Machine-learning estimates, not calculations

Q: What does ML-predicted r2SCAN+rVV10 give for Fm-3m Al(110) on Fm-3m NaBr(110) (remark: this method failed a lab check: work of separation)?
A: The work of separation W_sep is 0.32 J/m².

Task: estimate the ML-predicted r2SCAN+rVV10 result for Pm-3m ScAl3(100) on Fm-3m Ag(110).
Answer: work of separation W_sep 2.13 J/m²

Task: estimate the ML-predicted r2SCAN+rVV10 result for Pm-3m CoGa(110) on P63/mmc Sr(10-11).
Answer: work of separation W_sep 2.05 J/m²

Task: estimate the ML-predicted r2SCAN+rVV10 result for Pm-3m KTaO3(110) on Ibam SiSe2(010).
Answer: work of separation W_sep 0.28 J/m²